Surrogate-model predictions for materials that may not exist (not calculations)

Calculations on Ag(111)/single-layer GeSe with ML-r2SCAN+rVV10 with HSE06 band edges (remark: this method failed a lab check) yield an n-type Schottky barrier of 0.84 eV.